Neural-network predictions for known or invented materials.

ML-DFT (r2SCAN) predicts that CuSbTe (P213) has an RMS Fermi velocity of 4.31 ×10⁵ m/s.
ML-DFT (r2SCAN) gives HfVGa2 (P4/mmm) an RMS Fermi velocity of 4.73 ×10⁵ m/s.
ML-DFT (r2SCAN) predicts that Ga5RhSc6 (Cmmm, #65) has an RMS Fermi velocity of 3.16 ×10⁵ m/s.
ML-r2SCAN+rVV10 gives La6NiS5 (C2/m, #12) an RMS Fermi velocity of 2.69 ×10⁵ m/s.
ML-DFT (r2SCAN) gives ScTaGa (P4/nmm) an RMS Fermi velocity of 5.15 ×10⁵ m/s.
ML-DFT (r2SCAN) gives Cu7Ni5 (C2/m, #12) an RMS Fermi velocity of 3.92 ×10⁵ m/s.
ML-r2SCAN+rVV10 gives Br4EuLi (I4_1/a, #88) an RMS Fermi velocity of 0.79 ×10⁵ m/s.
ML-DFT (r2SCAN) predicts that CrRu2 (Cm, #8) has an RMS Fermi velocity of 2.90 ×10⁵ m/s.
ML-DFT (r2SCAN) gives Ni9RuW2 (P4/mmm, #123) an RMS Fermi velocity of 2.36 ×10⁵ m/s.
ML-DFT (r2SCAN) predicts that In2Te4Ti (Cm, #8) has an RMS Fermi velocity of 2.38 ×10⁵ m/s.
ML-DFT (r2SCAN) gives W6Ir6C (Fd-3m) an RMS Fermi velocity of 3.02 ×10⁵ m/s.
ML-DFT (r2SCAN) gives Ca5LaSr4 (P4/mmm, #123) an RMS Fermi velocity of 2.75 ×10⁵ m/s.